formula; symmetry; system; theory; ionization potential (IP) [eV]
Cu2O2(MoO3); P-1; (001) surface; ML-r2SCAN+U; 7.28